Approximate values from a learned model for real and hypothetical materials.

Calculations on a neutral O vacancy in Be2GeO4 [R-3] with ML-r2SCAN meta-GGA yield a change in net magnetic moment per vacancy of -0.001 μ_B. With ML-r2SCAN meta-GGA, we obtain for CuMgNd2Ga2O8 [Pm] (at 300 K) a lattice contribution to the thermal conductivity of 4.6 W/(m K). Calculations on Au1 Ga5 Ir2 O13 Ru4 [Cmcm] with ML-r2SCAN meta-GGA yield an Im ε_inter at ħω = 1 eV of 7.9. Calculations on C14H18Zr2O5 [P-1] with ML-r2SCAN + SOC yield a k-linear conduction-band spin-splitting coefficient of 0.0000 eV Å.